Surrogate-model predictions

| Crystal | Symmetry | Case | Method | Result |
|---|---|---|---|---|
| bixbyite indium(III) oxide | - | complex of a Cd atom occupying an In lattice site and a Hf atom occupying an In lattice site | estimated hybrid DFT (HSE06) | association energy (energy released on pairing) for Fermi level at the host's own trapped hole's level -0.14 eV |
| wurtzite zinc(II) oxide | P63mc, No. 186 | complex of an interstitial K atom and an interstitial Mn atom | ML-predicted hybrid DFT (HSE06) | association energy (energy released on pairing) for K(i)^+ + Mn(i)^+ ⇌ (K(i)–Mn(i))^2+ -0.27 eV |
| monoclinic hafnia | P21/c, No. 14 | complex of a Cu atom occupying a Hf lattice site and a P atom occupying an O lattice site | ML-hybrid DFT (HSE06) | association energy (energy released on pairing) for neutral pair from neutral constituents 5.84 eV |
| wurtzite gallium(III) nitride | P63mc, No. 186 | complex of a Cl atom occupying a N lattice site and a Ge atom occupying a Ga lattice site | ML-hybrid DFT (HSE06) | association energy (energy released on pairing) for neutral pair from neutral constituents 0.55 eV |
| alpha-aluminum oxide | R-3c, No. 167 | complex of a Ta atom occupying an Al lattice site and an interstitial Na atom | ML-hybrid DFT (HSE06) | association energy (energy released on pairing) for Ta(Al)^- + Na(i)^- ⇌ (Ta(Al)–Na(i))^2- 2.16 eV |
| rhombohedral LAO | - | complex of an As atom occupying an Al lattice site and an Y atom occupying an Al lattice site | ML-predicted hybrid DFT (HSE06) | association energy (energy released on pairing) for As(Al)^0 + Y(Al)^0 ⇌ (As(Al)–Y(Al))^0 0.14 eV |
| A-lanthana | - | complex of a C atom occupying an O lattice site and an interstitial Li atom | surrogate hybrid DFT (HSE06) | association energy (energy released on pairing) for C(O)^0 + Li(i)^+ ⇌ (C(O)–Li(i))^+ 0.33 eV |
| wurtzite aluminum nitride | P63mc, No. 186 | complex of a Re atom occupying an Al lattice site and an interstitial H atom | ML-hybrid DFT (HSE06) | association energy (energy released on pairing) for Re(Al)^3+ + H(i)^+ ⇌ (Re(Al)–H(i))^4+ -1.72 eV |
| baddeleyite (zirconium dioxide) | - | complex of a Fe atom occupying a Zr lattice site and a Si atom occupying a Zr lattice site | ML-hybrid DFT (HSE06) | association energy (energy released on pairing) for Fe(Zr)^+ + Si(Zr)^0 ⇌ (Fe(Zr)–Si(Zr))^+ 0.36 eV |
| rocksalt magnesia | - | complex of an interstitial Be atom and an interstitial Mn atom | ML-hybrid DFT (HSE06) | association energy (energy released on pairing) for neutral pair from neutral constituents 0.84 eV |
| silicon-I | - | complex of substitutional N and substitutional Pd | ML-estimated hybrid DFT (HSE06) | association energy (energy released on pairing) for N(Si)^+ + Pd(Si)^0 ⇌ (N(Si)–Pd(Si))^+ 1.5 eV |
| ordered Hf0.5Zr0.5O2 | Pc, No. 7 | complex of a Ca atom occupying a Hf lattice site and a Si atom occupying a Zr lattice site, chemically ordered alloy | ML-hybrid DFT (HSE06) | association energy (energy released on pairing) for Ca(Hf)^2- + Si(Zr)^2- ⇌ (Ca(Hf)–Si(Zr))^4- -0.23 eV |
| 4H-SiC | P63mc | B on Si's site next to interstitial K | ML-predicted hybrid DFT (HSE06) | association energy (energy released on pairing) for neutral pair from neutral constituents 3.78 eV |
| tetragonal germania | - | complex of a C atom occupying a Ge lattice site and an interstitial Cu atom | ML-estimated hybrid DFT (HSE06) | association energy (energy released on pairing) for C(Ge)^0 + Cu(i)^0 ⇌ (C(Ge)–Cu(i))^0 1.83 eV |
| beta-gallium(III) oxide | C2/m, No. 12 | complex of a Fe atom occupying a Ga lattice site and a Ti atom occupying a Ga lattice site | ML-estimated hybrid DFT (HSE06) | association energy (energy released on pairing) for Fe(Ga)^+ + Ti(Ga)^+ ⇌ (Fe(Ga)–Ti(Ga))^2+ -0.23 eV |
| h-boron nitride | P63/mmc, No. 194 | complex of a C atom occupying a B lattice site and a Li atom occupying a B lattice site | estimated hybrid DFT (HSE06) | association energy (energy released on pairing) for C(B)^+ + Li(B)^0 ⇌ (C(B)–Li(B))^+ 1.21 eV |